Surrogate-model predictions

Task: estimate the estimated r2SCAN+rVV10 result for a LaNi2 (111)/Hf3AlN (021) junction.
Answer: W_sep 2.7 J/m2

Q: What does estimated r2SCAN+rVV10 give for P4/nmm HfSiS(001) on P63/mmc PdTe(0001)?
A: The W_sep is 1 J/m2.

Task: estimate the estimated r2SCAN+rVV10 result for a Nb4AlC3 (0001)/ZnSe (111)B junction (remark: this method failed a lab check: work of separation).
Answer: W_sep 2.8 J/m2

Q: What does estimated r2SCAN+rVV10 give for a WC (11-20)/PrH2 (111) junction?
A: The W_sep is 2.7 J/m2.

Q: What does estimated r2SCAN+rVV10 give for a TaN (10-10) (P-6m2)/CaTi2O4 (010) junction?
A: The W_sep is 2.3 J/m2.

Task: estimate the estimated r2SCAN+rVV10 result for a KO (010)/NaI (100) junction.
Answer: W_sep 0.4 J/m2

Task: estimate the estimated r2SCAN+rVV10 result for orthorhombic perovskite-structured LaInO3 (001) with a Sn (100) overlayer (remark: this method failed a lab check: a work of adhesion's change between two substrates).
Answer: W_sep 0.9 J/m2

Task: estimate the estimated r2SCAN+rVV10 result for a Sm (0001)/ThNi2 (0001) junction.
Answer: W_sep 3.3 J/m2

Task: estimate the estimated r2SCAN+rVV10 result for a Mo2GaC (0001)/LaPt2 (110) junction.
Answer: W_sep 3.8 J/m2

Q: What does estimated r2SCAN+rVV10 give for a ZrSi (001)/cubic CdSe (110) junction (remark: this method failed a lab check: work of separation)?
A: The W_sep is 1.2 J/m2.

Q: What does estimated r2SCAN+rVV10 give for C2/m MnPS3(001) on P-3m1 Mg3Nb6O11(0001)?
A: The W_sep is 0.8 J/m2.

Q: What does estimated r2SCAN+rVV10 give for a CuAl (10-1)/LaMg (100) junction?
A: The W_sep is 2.7 J/m2.

Task: estimate the estimated r2SCAN+rVV10 result for a NbGa3 (112)/NiSb2 (010) junction.
Answer: W_sep 1.6 J/m2

Q: What does estimated r2SCAN+rVV10 give for a Ni2Si (100)/Nb3Ge (100) junction?
A: The W_sep is 4.7 J/m2.

Q: What does estimated r2SCAN+rVV10 give for I41/amd Sn(101) on P-3m1 Ti2O(10-10)?
A: The W_sep is 3.3 J/m2.

Q: What does estimated r2SCAN+rVV10 give for a Cu (100)/IrGe4 (0001) junction?
A: The W_sep is 2.6 J/m2.